Surrogate-model predictions

| Formula | Symmetry | Case | Theory | Remark | Result |
|---|---|---|---|---|---|
| m-ZrO2 | - | Zr vacancy beside Ag replacing a Zr atom | ML-estimated HSE06 | shallow levels aren't counted | -1/-2 charge-state transition energy above the VBM 1.78 eV |
| hexagonal La2O3 | - | Ca on La's site next to Cu on La's site | surrogate HSE06 | shallow levels aren't counted | position of the +1/0 level above the VBM 0.62 eV |
| 3C-SiC | F-43m | complex of phosphorus in place of one carbon atom and interstitial beryllium | estimated HSE06 | shallow levels aren't counted | (+3/+1) level measured from the valence band maximum 1.45 eV |
| monoclinic HfO2 | P21/c | N on O's site next to interstitial vanadium (V, which isn't a vacancy) | ML-predicted HSE | shallow levels aren't counted | transition level ε(+2/+1) measured from the VBM 3.03 eV |
| β-Si3N4 | - | Br on N's site next to interstitial Li | ML-predicted HSE06 | shallow levels aren't counted | position of the -1/-3 level above the VBM 5.77 eV |
| cubic Sc2O3 | - | nearest-neighbor pair of Ti replacing a Sc atom and Al on the Sc site | surrogate HSE06 | shallow levels aren't counted | ε(+1/0) referenced to the valence band edge 4.07 eV |
| BN | F-43m | one Cl atom in place of a host N atom directly beside a single Sb atom replacing B | estimated HSE06 | shallow levels aren't counted | +1/0 thermodynamic level (from VBM) 4.13 eV |
| diamond cubic elemental silicon | - | defect pair of substitutional N and a vanadium interstitial | ML-predicted DFT-HSE06 | shallow levels aren't counted | charge-state transition level (+1/0) referenced to the VBM 0.54 eV |
| zinc-blende ZnSe | - | arsenic at a selenium site paired with substitutional magnesium on the zinc sublattice | surrogate HSE06 | shallow levels aren't counted | energy of the +1/0 transition above the valence band top 0.26 eV |
| wurtzite AlN | P63mc | nearest-neighbor pair of the Al vacancy and C at an Al site | ML-predicted HSE06 | shallow levels aren't counted | energy of the -2/-4 transition above the valence band top 5.54 eV |
| bulk 2H-WSe2 | - | 1NN complex of the Ti-on-W substitution with the Li_W substitutional defect | estimated HSE06 | shallow levels aren't counted | position of the -1/-2 level above the VBM 0.84 eV |
| rutile SnO2 | - | Ga_Sn-Ni_i pair | ML-HSE06 | shallow levels aren't counted | (+2/+1) level measured from the valence band maximum 0.54 eV |
| α-quartz SiO2 | - | S on O's site next to interstitial F | surrogate HSE06 | shallow levels aren't counted | E(0/-1) − E_VBM 3.44 eV |
| alpha-Al2O3 | R-3c | nearest-neighbor pair of an extra, interstitial F atom and Y in place of one Al atom | ML-estimated HSE06 | shallow levels aren't counted | transition level above valence band (0/-1) 1.88 eV |
| C | Fd-3m | single Si atom replacing C paired with the Na_C substitutional defect at nearest-neighbour distance | ML-predicted HSE06 | shallow levels aren't counted | ε(+1/0) above the valence band maximum 1.42 eV |
| zinc-blende AlAs | - | Ag on Al's site next to Cu on Al's site | ML-HSE06 | shallow levels aren't counted | ε(-2/-3) referenced to the valence band edge 1.36 eV |
| HfSiO4 | I41/amd | nearest-neighbour configuration of substitutional C on the Hf site and an extra C atom between lattice sites | ML-estimated HSE06 | shallow levels aren't counted | transition level above valence band (-2/-3) 5.72 eV |
| hexagonal GaN | - | nearest-neighbor pair of a N_i interstitial and fluorine in place of one nitrogen atom | surrogate HSE06 | shallow levels aren't counted | energy of the +2/+1 transition above the valence band top 0.32 eV |
| zinc-blende GaAs | F-43m | Br_As-Mg_Ga pair | ML-estimated HSE06 | shallow levels aren't counted | +1/-1 charge-state transition energy above the VBM 1.28 eV |
| zinc-blende BAs | - | Sn on B's site next to Ti on B's site | ML-HSE06 | shallow levels aren't counted | transition level above valence band (+1/0) 1.78 eV |
| HfZrO4 | Pc | Zn occupying one Zr site as a nearest neighbour of Li at a site normally held by Hf, an ordered alloy | ML-HSE06 | shallow levels aren't counted | transition level above valence band (-3/-5) 2.11 eV |
| c-In2O3 | - | K interstitial immediately neighbouring Ag at a site normally held by In | estimated HSE06 | shallow levels aren't counted | position of the 0/-1 level above the VBM 0.99 eV |
| zinc-blende InP | - | Cd_In-Re_In complex | ML-estimated HSE06 | shallow levels aren't counted | transition level above valence band (0/-1) 1.33 eV |
| crystalline InGaZnO4, with Ga and Zn ordered in rows | - | nearest-neighbour configuration of Si occupying one O site and the Ta-on-In substitution | ML-predicted HSE06 | shallow levels aren't counted | energy of the +8/+6 transition above the valence band top 0.69 eV |